Surrogate-model predictions

At the surrogate HSE06 level, one H atom in an interstitial position directly beside a single Te atom replacing As in CuAu-I ordered InGaAs2 (an ordered alloy) shows a pair binding energy (Te_As(+1) + H_i(+1) + 2 e⁻ → Te_As–H_i(0)) of -0.19 eV. According to estimated HSE06, the C_O-Cu_i complex in C-type Sc2O3 has an energy released by the reaction C_O(+2) + Cu_i(+1) → C_O–Cu_i(+3) of 0.46 eV. According to ML-estimated HSE06, a nearest-neighbor pair of Na replacing a Si atom and Fe in place of one Si atom in β-Si3N4 (remark: shallow levels aren't counted) has a 0/-1 level relative to the VBM of 1.03 eV. At the estimated DFT-r2SCAN level, vanadium hopping between interstitial positions in hexagonal La2O3 (charge state +1) shows a migration barrier of 1.33 eV. According to ML-predicted r2SCAN, F-site S with an adjacent F vacancy in the 0 charge state in fluorite CaF2 has an activation energy for migration of 1.76 eV. According to surrogate HSE06, beryllium at a zinc site next to a La_Zn substitution in zincite (ZnO) has a binding energy when E_F lies at mid-gap of 0.31 eV. At the surrogate HSE06 level, the W interstitial with charge +1 in 4H-SiC shows a long-range migration barrier of 2.23 eV. At the ML-estimated HSE06 level, a complex of substitutional N on the As sublattice and a Sn_Al substitution in zinc-blende AlAs shows a charge-neutral pair binding energy of 0.41 eV. According to ML-HSE06, Re at a site normally held by Al paired with Hf occupying one Al site at nearest-neighbour distance in α-Al2O3 has a binding energy (positive if they attract) (Hf_Al(0) + Re_Al(-1) → Hf_Al–Re_Al(-1)) of 1.82 eV. At the surrogate HSE06 level, a complex of substitutional In on the Ga sublattice and an extra, interstitial K atom in wurtzite GaN shows a fixed-charge binding energy (q = +1) of 0.08 eV. According to ML-predicted HSE06, B substituting for Si paired with Ga replacing a Ge atom in SiGe, ordered as zinc blende (the real alloy is random) has a neutral complex dissociation energy of -0.5 eV. At the ML-predicted HSE06 level, interstitial Ga, q = 0 in silicon shows a diffusion barrier of 1.13 eV.